Neural-network predictions for known or invented materials (not first-principles results)

We ran an ML model of a dielectric-dependent hybrid with spin–orbit coupling on the KTa0.75Nb0.25O3/NaTa0.5Sb0.5O3 heterojunction, (001) orientation, at the in-plane lattice constant of KNbO3 (remark: this method failed a lab check) and found that its valence band discontinuity ΔE_v (positive if higher in KTa0.75Nb0.25O3) is 0.36 eV. We ran ML-r2SCAN+rVV10 on glassy WO3-MgO-Al2O3-In2O3 (34.7 mol% MgO, 13.2 mol% Al2O3 and 6.6 mol% In2O3, balance WO3) (remark: a learned potential made the glass) and found that its elastic modulus is 73 GPa. When the interface between Co(0001) and Mo2C(111) is calculated with ML-r2SCAN+rVV10 (remark: this method failed a lab check), the work of separation (WoS) is 3.70 J m-2. When glassy S56Ga35As9 is calculated with an ML model of a learned potential, the mass per unit volume is 3.38 g/cc. We ran ML-DFT (r2SCAN) on amorphous Si91Ta9 oxide (remark: a learned potential made the glass) and found that its formation energy is -2.92 eV per atom. We ran ML-DFT (r2SCAN) on glassy Al0.52Ge0.48O1.2N0.36 (remark: a learned potential made the glass) and found that its formation energy is -2.19 eV per atom. We ran ML-r2SCAN with HSE06's shift on amorphous Ta77Nb21Ti2 oxide (remark: a learned potential made the glass; this method failed a lab check) and found that its predicted Tauc bandgap E_g is 4.42 eV. When amorphous Mg73Si27 oxynitride with 7% N is calculated with ML-DFT (r2SCAN) (remark: a learned potential made the glass), the predicted E_g including tail states is 3.35 eV. We ran ML-DFT (r2SCAN) on CaLaMgInCu2Rh2 in R3m and found that its Drude plasma energy ħΩ_p is 4.08 eV. When Mn28Ni21Ir4Rh3 in #10 is calculated with ML-DFT (r2SCAN), the Drude plasma energy ħΩ_p is 2.93 eV. We ran ML-DFT (r2SCAN) on Sn dissolved in Ta at 600 K and found that its free energy change per solute atom on segregation from the bulk to grain boundaries is -0.44 eV. When glassy SiO2-CaO-MgO (25 mol% CaO and 7 mol% MgO, balance SiO2) is calculated with ML-r2SCAN with HSE06's shift (remark: a learned potential made the glass; this method failed a lab check), the predicted Tauc bandgap E_g is 6.60 eV. We ran ML-r2SCAN+rVV10 on glassy Ta2O5-SiO2-ZrO2 (38.6 mol% SiO2 and 18.6 mol% ZrO2, balance Ta2O5) (remark: a learned potential made the glass) and found that its elastic modulus is 84 GPa. We ran ML-DFT (r2SCAN) on NaSr10Cd13Ga4 in #226 and found that its predicted bandgap energy is 0.00 eV. When ordered CaSe0.2S0.8 in #12 is calculated with ML-r2SCAN+rVV10 (remark: without LO-TO splitting), the highest phonon wavenumber at q = 0 (without LO–TO splitting) is 293 cm⁻¹. We ran ML-r2SCAN with HSE06 band edges on PtZn/c-BN(001) (remark: this method failed a lab check) and found that its Schottky barrier Φ_n is 3.39 eV. We ran ML-DFT (r2SCAN) on Ba2Hf in Fmmm and found that its E_f is 0.20 eV per atom. When ScTe(10-11)/BAs(110) is calculated with ML-r2SCAN+rVV10 with HSE06 band edges (remark: this method failed a lab check), the Schottky barrier Φ_n is 1.40 eV. When the V_{O}× defect in Cu7Ta11O24 in #12 (O-rich growth conditions) is calculated with ML-DFT (r2SCAN), the ΔE_f is 4.64 eV. We ran ML-r2SCAN+rVV10 with HSE06 band edges on the interface between Cr(110) and ZnGa2O4(001) and found that its Schottky barrier Φ_n is 0.48 eV. We ran ML-DFT (r2SCAN) on NaIrP4 in P2/m and found that its bulk modulus B is 96 GPa. We ran ML-DFT (r2SCAN) on Ir3Y on amorphous HfSiO4 with 4.5 O/nm² between them (remark: a learned potential made the glass) and found that its unrelaxed W_ad is 2.13 J m-2. When a Mo(111) contact to monolayer MoTe2 is calculated with ML-r2SCAN+rVV10 with HSE06 band edges (remark: this method failed a lab check), the Schottky barrier Φ_n is 0.63 eV. When O vacancy migration in bixbyite-type Pr2O3 (ion charge: -2, path: the easiest) is calculated with ML-HSE06 on a learned potential's paths, the diffusion energy barrier is 0.83 eV.